Properties predicted by machine learning for materials that may not exist (not first-principles results).

amorphous K68Si29Hf3 oxynitride with 50% N by ML-r2SCAN+rVV10 (remark: a learned potential made the glass) => density 3.15 g/cm³
melt-quenched amorphous 83Lu₂O₃-17Y₂O₃ (mol%) by ML-r2SCAN+rVV10 (remark: a learned potential made the glass) => density 8.56 g/cm³
melt-quenched amorphous 61.1HfO₂-33.7ZrO₂-5.3Al₂O₃ (mol%) by ML-r2SCAN+rVV10 (remark: a learned potential made the glass) => density 7.71 g/cm³
melt-quenched amorphous 53.3SiO₂-21.2Y₂O₃-25.5ZrO₂ (mol%) by ML-r2SCAN+rVV10 (remark: a learned potential made the glass) => density 4.09 g/cm³
amorphous Ga74B20Al6 by ML-DFT-r2SCAN (remark: a learned potential made the glass) => density 5.57 g/cm³
melt-quenched amorphous Si₀.₅Y₀.₃₇Zr₀.₁₃O₀.₅₇₅N₀.₈₂₇ by ML-r2SCAN+rVV10 (remark: a learned potential made the glass) => density 4.26 g/cm³
amorphous Nb51Ti26Si23 oxide by ML-r2SCAN+rVV10 (remark: a learned potential made the glass) => density 3.72 g/cm³
amorphous Ta38Al32Hf24Nb6 oxide by ML-r2SCAN+rVV10 (remark: a learned potential made the glass) => density 6.83 g/cm³
amorphous Ag69Ge21Al10 oxide by ML-r2SCAN+rVV10 (remark: a learned potential made the glass) => density 6.34 g/cm³
melt-quenched amorphous Ge₂₀Si₅S₄₁Te₃₄ by ML-r2SCAN+rVV10 (remark: a learned potential made the glass) => density 3.86 g/cm³
amorphous Ti48Y26In15B11 oxynitride with 32% N by ML-r2SCAN+rVV10 (remark: a learned potential made the glass) => density 4.72 g/cm³
amorphous Bi81Co10Zr9 oxynitride with 42% N by ML-r2SCAN+rVV10 (remark: a learned potential made the glass) => density 7.75 g/cm³
melt-quenched amorphous 49.4HfO₂-17.6Lu₂O₃-32.9ZrO₂ (mol%) by ML-r2SCAN+rVV10 (remark: a learned potential made the glass) => density 8.30 g/cm³
melt-quenched amorphous 62Ta₂O₅-23.1Al₂O₃-14.8SiO₂ (mol%) by ML-r2SCAN+rVV10 (remark: a learned potential made the glass) => density 6.30 g/cm³
melt-quenched amorphous Y₀.₅₄La₀.₄₂Sr₀.₀₄O₀.₇₅₅N₀.₄₈₃ by ML-r2SCAN+rVV10 (remark: a learned potential made the glass) => density 5.47 g/cm³
melt-quenched amorphous Sr₀.₉₇Si₀.₀₃O₀.₄₃₂N₀.₃₉₉ by ML-r2SCAN+rVV10 (remark: a learned potential made the glass) => density 4.09 g/cm³
a-Fe₅₉B₁₇Ga₁₂Zr₁₂ by ML-DFT-r2SCAN (remark: a learned potential made the glass) => density 7.25 g/cm³
melt-quenched amorphous 43.1Al₂O₃-29.3La₂O₃-27.6TiO₂ (mol%) by ML-r2SCAN+rVV10 (remark: a learned potential made the glass) => density 4.55 g/cm³
melt-quenched amorphous 61.3Ta₂O₅-38.7MgO (mol%) by ML-r2SCAN+rVV10 (remark: a learned potential made the glass) => density 7.13 g/cm³
amorphous Ni22Sb15As8Se55 by ML-r2SCAN+rVV10 (remark: a learned potential made the glass) => density 5.15 g/cm³
melt-quenched amorphous 36.1In₂O₃-34HfO₂-23.1ZnO-6.8SnO₂ (mol%) by ML-r2SCAN+rVV10 (remark: a learned potential made the glass) => density 7.41 g/cm³
melt-quenched amorphous 79.2Al₂O₃-7.5Ta₂O₅-11.3ZrO₂-1.9Sc₂O₃ (mol%) by ML-r2SCAN+rVV10 (remark: a learned potential made the glass) => density 3.97 g/cm³
melt-quenched amorphous Ge₂₄Se₂₉Te₄₇ by ML-r2SCAN+rVV10 (remark: a learned potential made the glass) => density 4.95 g/cm³
melt-quenched amorphous Sb₂₃Te₅₇Si₂₀ by ML-r2SCAN+rVV10 (remark: a learned potential made the glass) => density 5.04 g/cm³
melt-quenched amorphous 79.5HfO₂-15.7Al₂O₃-4.8B₂O₃ (mol%) by ML-r2SCAN+rVV10 (remark: a learned potential made the glass) => density 7.75 g/cm³
melt-quenched amorphous 56.1HfO₂-22.3Ta₂O₅-21.6Sc₂O₃ (mol%) by ML-r2SCAN+rVV10 (remark: a learned potential made the glass) => density 7.60 g/cm³
melt-quenched amorphous 40.3La₂O₃-56.1SiO₂-3.6B₂O₃ (mol%) by ML-r2SCAN+rVV10 (remark: a learned potential made the glass) => density 4.93 g/cm³
melt-quenched amorphous 42.9HfO₂-19Nb₂O₅-38.1TeO₂ (mol%) by ML-r2SCAN+rVV10 (remark: a learned potential made the glass) => density 6.22 g/cm³
melt-quenched amorphous Sb₄₁Ge₁₂S₄₃Se₄ by ML-r2SCAN+rVV10 (remark: a learned potential made the glass) => density 4.42 g/cm³
melt-quenched amorphous 93Y₂O₃-7Al₂O₃ (mol%) by ML-r2SCAN+rVV10 (remark: a learned potential made the glass) => density 5.00 g/cm³
amorphous Al47Ti19B17Si17 oxynitride with 30% N by ML-r2SCAN+rVV10 (remark: a learned potential made the glass) => density 3.06 g/cm³
melt-quenched amorphous Si₅₀Ge₁₄Te₂₇Se₉ by ML-r2SCAN+rVV10 (remark: a learned potential made the glass) => density 4.01 g/cm³